amorphous Co46Ni34B20 was studied in ML-DFT-r2SCAN (remark: a learned potential made the glass), where its volumetric mass density equals 8.39 g/cc.
amorphous Al76P24 oxide was studied in ML-r2SCAN+rVV10 (remark: a learned potential made the glass), where its volumetric mass density equals 2.89 g/cc.
Within ML-r2SCAN+rVV10, amorphous Si0.66Al0.34O0.84N0.66 (remark: a learned potential made the glass) is found to have a volumetric mass density of 2.87 g/cc.
amorphous Fe52Ga37Ge11 oxide was studied in ML-r2SCAN+rVV10 (remark: a learned potential made the glass), where its volumetric mass density equals 5.04 g/cc.
amorphous 79ZnO-12HfO2-9SiO2 (mol%) was studied in ML-r2SCAN+rVV10 (remark: a learned potential made the glass), where its volumetric mass density equals 5.89 g/cc.
Within ML-r2SCAN+rVV10, amorphous Al0.64B0.36O1.265N0.156 (remark: a learned potential made the glass) is found to have a volumetric mass density of 2.76 g/cc.
amorphous Ga54Te46 was studied in ML-r2SCAN+rVV10 (remark: a learned potential made the glass), where its volumetric mass density equals 5.41 g/cc.
Within ML-r2SCAN+rVV10, amorphous Se56Te44 (remark: a learned potential made the glass) is found to have a volumetric mass density of 5.06 g/cc.
Within ML-r2SCAN+rVV10, amorphous Hf70Al22Zr8 oxynitride with 62% N (remark: a learned potential made the glass) is found to have a volumetric mass density of 8.61 g/cc.
amorphous 44.9Bi2O3-46.4SiO2-8.7BaO (mol%) was studied in ML-r2SCAN+rVV10 (remark: a learned potential made the glass), where its volumetric mass density equals 6.77 g/cc.
amorphous 61ZnO-13Ta2O5-19.2WO3-6.8SnO2 (mol%) was studied in ML-r2SCAN+rVV10 (remark: a learned potential made the glass), where its volumetric mass density equals 6.62 g/cc.
Within ML-r2SCAN+rVV10, amorphous 50In2O3-22.4Ga2O3-27.6SnO2 (mol%) (remark: a learned potential made the glass) is found to have a volumetric mass density of 6.48 g/cc.